Machine-learning estimates for real and hypothetical materials (not simulated directly).

compound & space group & functional & result \\
\hline
corundum-type Mg$_{4}$Nb$_{2}$O$_{9}$ (0001) with a pyrite-type RuTe$_{2}$ (100) overlayer & - & ML-r²SCAN+rVV10 & interface dipole potential 0.07 eV \\
NaYb(CN2)2 & Pbcn & ML-DFT-r2SCAN & pressure derivative of the band gap 17 meV/GPa \\